Within ML-r2SCAN, against HSE06's band edges, a La interstitial (La_i) in Sc3IrO6 (scandium iridium oxide) in R-3, #148 is found to have a deepest defect level measured from the nearest band edge of 1.62 eV.

An O-on-Sr antisite (O_Sr) in O5Sb2Sr2 in P2/m, #10 was studied in ML-r2SCAN+rVV10, against HSE06's band edges, where its deepest defect level measured from the nearest band edge equals 1.20 eV.

The O vacancy (V_O) in MgCa7O8 (magnesium calcium oxide) in Cm, #8 was studied in ML-r2SCAN, against HSE06's band edges, where its deepest defect level measured from the nearest band edge equals 1.94 eV.

Within ML-r2SCAN, against HSE06's band edges, a Li interstitial (Li_i) in ordered Sn0.875Ge0.125O2 in Immm, #71 is found to have a deepest defect level measured from the nearest band edge of 0.204 eV.

A Na interstitial (Na_i) in SSeSi in P21/c, #14 was studied in ML-r2SCAN+rVV10, against HSE06's band edges, where its deepest defect level measured from the nearest band edge equals 0.87 eV.

Within ML-r2SCAN+rVV10, against HSE06's band edges, Pd on Ga's site in Ga7Te10 in R32 is found to have a deepest defect level measured from the nearest band edge of 0.73 eV.

Within ML-r2SCAN, against HSE06's band edges, interstitial Li in BeAlSbTe in R3m is found to have a deepest defect level measured from the nearest band edge of 0.258 eV.

Within ML-r2SCAN+rVV10, against HSE06's band edges, As at the Se position (As_Se) in ISeSr in C2/m, #12 is found to have a deepest defect level measured from the nearest band edge of 1.21 eV.